Machine-learning estimates, not calculations

The lutetium–magnesium complex (Lu_Hf–Mg_Hf) in monoclinic HfO2 was studied in ML-HSE, where its E_bind (positive = bound) for Lu_Hf^-1 + Mg_Hf^0 -> (Lu_Hf-Mg_Hf)^-1 equals 0.4 eV.
Within ML-estimated HSE, the germanium–copper complex (Ge_W–Cu_i) in 2H-WSe2 is found to have an E_bind (positive = bound) for Ge_W^-1 + Cu_i^+1 -> (Ge_W-Cu_i)^0 of 0.56 eV.
Within ML-HSE, B on Ga's site next to P on As's site in zinc-blende GaAs in F-43m is found to have an E_bind (positive = bound) for B_Ga^0 + P_As^0 -> (B_Ga-P_As)^0 of -0.12 eV.
Within ML-estimated HSE, the iron–iron complex (Fe_Ga–Fe_Ga) in β-Ga2O3 in C2/m is found to have an E_bind (positive = bound) for Fe_Ga^0 + Fe_Ga^0 -> (Fe_Ga-Fe_Ga)^0 of 0.1 eV.